Machine-learning estimates for materials that may not exist (not calculations):

[ML-r²SCAN] triclinic MgZr₂ZnCu₂Ni₂ (P1̄, #2): predicted band-gap energy = 0.00 eV
[ML-r²SCAN] Cd3SiO5 (P-43m), Cd and Si on each other's sites, charge: 0: total energy change on exchanging the positions of two nearby atoms = 4.62 eV
[ML-HSE06+SOC] interface of AlGaSb (Al content 56.25%) with InGaAs (In content 93.75%) on GaAs₀.₀₆₂₅Sb₀.₉₃₇₅(001) (remark: this method failed a lab check): barrier height for holes going from the first layer to the second layer = 0.39 eV
[ML-r²SCAN+rVV10] rhombohedral Ca₃MoO₆ (R3̄, #148), (112̄0) facet: surface energy γ = 1.17 J/m²
[ML-DD-r²SCANH with spin-orbit coupling] orthorhombic CsKPd (P2₁2₁2₁, #19): predicted band-gap energy = 1.79 eV
[ML-r²SCAN] a-SiO₂/(Bi,Ge)O_x/a-HfO₂ (Bi:Ge = 75:25 in the interlayer) (remark: a learned potential made the glass; this method failed a lab check; the HfO2 is largely crystalline): V_t shift = -0.615 V
[ML-r²SCAN with HSE06 band edges] WB/AlGaN₂(0001̄) metal-semiconductor junction (remark: this method failed a lab check): Schottky barrier to the conduction band = 1.27 eV
[ML-r²SCAN and r²SCAN+rVV10] tetragonal Na₂FeGeS₄ (I4̄, #82): clamped-ion dielectric permittivity ε(∞) = 4.79
[ML-r²SCAN] orthorhombic Tc₂O₇ (P2₁2₁2₁, #19), (001) facet: valence band maximum below the vacuum level = 8.90 eV
[ML-r²SCAN+rVV10 with HSE06 band edges] trigonal SrMg₂N₂(101̄1) contacted by cubic VN(100) (remark: this method failed a lab check): Schottky barrier to the conduction band = 1.40 eV
[ML-r²SCAN+rVV10] half-Heusler HoNiSb(100) on trigonal ZrS₂(0001) (remark: this method failed a lab check): ideal work of separation = 1.24 J/m²
[ML-r²SCAN+rVV10 with HSE06 band edges] Zn(0001) bonded to litharge-structured SnO(001): Schottky barrier to the conduction band = -0.27 eV
[ML-r²SCAN] tetragonal Mn₇ZnGa₂ (P4/mmm, #123): intraband plasma frequency = 3.31 eV
[ML-r²SCAN+rVV10 with HSE06 band edges] Fe(110)–1L-WS₂ interface (remark: this method failed a lab check): Schottky barrier to the conduction band = 0.78 eV
[ML-r²SCAN with HSE06's shift] amorphous Te49Nb28Ge23 oxide (remark: a learned potential made the glass; this method failed a lab check): predicted Tauc band gap = 3.79 eV
[ML-r²SCAN] alpha-W, isolated Sn impurity: impurity solution energy relative to its pure element = 1.84 eV
[ML-r²SCAN] Dy2AlCuMo2O11 (Cc): shear modulus μ = 55 GPa
[ML-r²SCAN] amorphous Si53Mg31Al16 oxide (remark: a learned potential made the glass): ε(0) = 6.29
[ML-r²SCAN] rhombohedral Sr₆LuSc(BO₃)₆ (R3̄, #148), (101̄1) facet, from the bulk band edges: valence band maximum below the vacuum level = 6.38 eV
[an ML model of an optimally tuned hybrid] rhombohedral Fr₂AgGa₃F₁₂ (R3̄m, #166): predicted band-gap energy = 7.41 eV
[ML-r²SCAN+rVV10 with HSE06 band edges] ZrSiS–1L-MoS₂ interface (remark: this method failed a lab check): Schottky barrier to the conduction band = 0.74 eV
[ML-r²SCAN+rVV10 with HSE06 band edges] hexagonal GaS(0001)/trigonal SiO₂(011̄1) interface: barrier height for holes going from the film to the substrate = 3.23 eV
[ML-r²SCAN+rVV10 with HSE06 band edges] monoclinic LaTaO₄(001)/hexagonal WSe₂(0001) interface: barrier height for holes going from the film to the substrate = -1.77 eV
[ML-r²SCAN+rVV10] cubic Ti(SeO₃)₂ (Pa3̄, #205): predicted band-gap energy = 3.03 eV
[ML-GGA-PBEsol] hexagonal TaRu₃N₆ (P6₃/mcm, #193), (0001) facet: vacuum work function = 6.08 eV
[ML-r²SCAN+rVV10] SiZrSrON glass (34.4 at.% Si, 3.2 at.% Zr, 2.4 at.% Sr, 24.6 at.% O and 35.4 at.% N) (remark: a learned potential made the glass): formation energy per atom (E_form) = -1.85 eV per atom
[ML-r²SCAN] hexagonal Dy₃Co₄Bi₄ (P6₃/mcm, #193), (112̄0) facet: surface energy γ = 0.80 J/m²
[ML-r²SCAN+rVV10] Pt₃Sn(111) bonded to spinel-structured ZnGa₂O₄(001) (remark: this method failed a lab check): ideal work of separation = 1.23 J/m²
[ML-r²SCAN+rVV10] Te-In-Se glass (32 at.% In and 29 at.% Se, balance Te) (remark: a learned potential made the glass): tensile modulus = 26.2 GPa
[ML-r²SCAN on a learned potential's paths] hexagonal MnAl₁₅Ge₃P₅ (P6₃22, #182), migration of the Al vacancy, path: the easiest: diffusion barrier = 0.66 eV
[ML-r²SCAN+rVV10] rhombohedral Ba₂CuO₂Cl (R3̄m, #166) (remark: without LO-TO splitting): ω_max(Γ) = 653 cm^-1
[ML-r²SCAN, quasi-harmonic to first order] orthorhombic Hf₂Ti₃Sn₃Ir₂O₂₀ (C222₁, #20): r2SCAN-calculated average linear thermal expansivity at room temperature = 4.1 10⁻⁶/K